Surrogate-model predictions

surrogate HSE06 run on monoclinic ZrO2, complex of a Ti atom occupying a Zr site and interstitial Zr finished: complex binding energy for total charge -2 = 0.87 eV
ML-HSE06 run on zinc blende InP, complex formed by interstitial vanadium and a copper-for-indium substitution finished: Eb ((Cu(In)–vanadium(i))[0] formed from Cu(In)[-2] + vanadium(i)[+2], energy cost of separating the pair) = 1.86 eV
ML-HSE06 run on 4H-SiC, Cl occupying one C site adjacent to the Cl_C substitutional defect finished: pair binding energy (Cl_C(-1) + Cl_C(-1) → Cl_C–Cl_C(-2)) = 0.63 eV
ML-estimated HSE06 run on hexagonal La2O3, Na replacing a La atom paired with a Mn_i interstitial finished: binding energy of the 0 complex = 1.25 eV
ML-estimated HSE06 run on BN [F-43m], nearest-neighbor pair of a copper interstitial and silicon replacing a boron atom finished: stabilization energy of the pair in Si_B(+1) + Cu_i(+1) → Si_B–Cu_i(+2) = -0.55 eV
ML-estimated HSE06 run on bulk 2H-WSe2, substitutional As on the W site next to one K atom in place of a host W atom finished: fixed-charge binding energy (q = -3) = 0.33 eV
estimated HSE06 run on α-quartz SiO2 [P3221], interstitial C next to interstitial K finished: neutral binding energy = 3.98 eV
ML-estimated HSE06 run on bixbyite In2O3 [Ia-3], C_i defect in the first coordination shell of Hf occupying one In site finished: pair binding energy (Hf_In(+1) + C_i(0) → Hf_In–C_i(+1)) = 0.31 eV
surrogate HSE06 run on rutile SnO2, Cd_Sn-Zr_Sn pair finished: charge-neutral pair binding energy = 0.49 eV
surrogate HSE06 run on wurtzite GaN, Si_Ga substitutional defect directly beside one Cu atom in an interstitial position finished: charge-conserving binding energy for Si_Ga(+1) + Cu_i(-1) → Si_Ga–Cu_i(0) = 0.83 eV
estimated HSE06 run on HfZrO4 [Pc], substitutional Fe on the Zr sublattice next to a missing Hf atom, an ordered alloy finished: complex binding energy, Fe_Zr(-1) + v_Hf(-1) → Fe_Zr–v_Hf(-2) = 0.32 eV
ML-predicted HSE06 run on diamond-cubic Ge [Fd-3m], one Cr atom in an interstitial position and a single Cr interstitial on neighbouring sites finished: binding energy (positive if they attract) (Fermi level at mid-gap) = 0.63 eV
ML-estimated HSE06 run on α-Al2O3, Fe on Al's site next to Y on Al's site finished: binding energy with pair and constituents neutral = 0.17 eV
ML-HSE06 run on wurtzite AlN, nearest-neighbour pair of substitutional O on the N site and Mn on the Al sublattice finished: defect-pair binding energy for Mn_Al(0) + O_N(+1) → Mn_Al–O_N(+1) = 0.35 eV
ML-estimated HSE06 run on InGaZnO4 [P2/m], Br on O's site next to Hf on In's site, an ordered alloy finished: binding energy, neutral complex from neutral partners = -0.34 eV
surrogate HSE06 run on β-Si3N4, complex of Hf replacing a Si atom and an extra, interstitial Fe atom finished: reaction energy gain for Hf_Si(0) + Fe_i(+2) → Hf_Si–Fe_i(+2) = 0.46 eV
surrogate HSE06 run on diamond cubic Si [Fd-3m], 1NN complex of interstitial Li with As occupying one Si site finished: binding energy (positive if they attract) (As_Si(+1) + Li_i(+1) + 2 e⁻ → As_Si–Li_i(0)) = 0.04 eV
surrogate HSE06 run on zinc-blende GaAs, Cl_As-V_Ga pair finished: pair binding energy at total charge -1 = 2.7 eV
surrogate HSE06 run on tetragonal SrTiO3, Sc_Ti-Zr_Ti pair finished: binding energy (positive if they attract) (Fermi level at mid-gap) = -0.18 eV
ML-HSE06 run on zinc-blende CdTe, nearest-neighbor pair of I on the Te site and As replacing a Cd atom finished: binding energy of the complex formed via As_Cd(-1) + I_Te(+1) → As_Cd–I_Te(0) = 0.78 eV
estimated HSE06 run on α-quartz GeO2 [P3121], complex of a K_Ge substitution and a hydrogen atom at an interstitial site finished: charge-neutral pair binding energy = 5.89 eV
surrogate HSE06 run on m-HfO2, Na on the Hf sublattice in the first coordination shell of a single Hf vacancy finished: binding energy (positive if they attract) (Fermi level at the conduction band's bottom) = -1.63 eV
ML-predicted HSE06 run on zinc-blende GaP [F-43m], nearest-neighbor pair of an extra, interstitial Fe atom and the P vacancy finished: fixed-charge binding energy (q = +1) = 1.28 eV
estimated HSE06 run on β-Ga2O3, interstitial Mn next to interstitial Ni finished: binding energy (positive if they attract) (Mn_i(+1) + Ni_i(+1) → Mn_i–Ni_i(+2)) = -0.14 eV
ML-estimated HSE06 run on zinc-blende BAs, I_As-C_i pair finished: fixed-charge binding energy (q = 0) = 0.65 eV
ML-predicted HSE06 run on hafnon (HfSiO4), nearest-neighbour pair of Lu on the Hf sublattice and a single Si vacancy finished: binding energy in the neutral charge state = 0.96 eV
surrogate HSE06 run on zinc-blende GaSb, Cu on Ga's site next to N on Sb's site finished: charge-conserving binding energy for Cu_Ga(-2) + N_Sb(0) → Cu_Ga–N_Sb(-2) = 0.24 eV
ML-HSE06 run on wurtzite ZnO, Na_Zn-Ni_Zn pair finished: binding energy (attraction positive) for Na_Zn(-1) + Ni_Zn(+1) → Na_Zn–Ni_Zn(0) = 0.66 eV
ML-predicted HSE06 run on cuprite Cu2O, S_O substitutional defect as a nearest neighbour of the Zn-on-Cu substitution finished: binding energy of the complex formed via S_O(0) + Zn_Cu(0) → S_O–Zn_Cu(0) = 0.14 eV
estimated HSE06 run on rhombohedral LaAlO3 [R-3c], V_Al-V_Al pair finished: reaction energy gain for v_Al(-3) + v_Al(0) → v_Al–v_Al(-3) = 0.49 eV
surrogate HSE06 run on C [Fd-3m], N_C substitutional defect with the Cu interstitial as its nearest neighbour finished: binding energy (Fermi level at the valence band's top) = -1.05 eV
ML-estimated HSE06 run on 2H-WS2 [P63/mmc], complex of Re on the W site and interstitial Cr finished: defect-pair binding energy for Re_W(0) + Cr_i(0) → Re_W–Cr_i(0) = 0.68 eV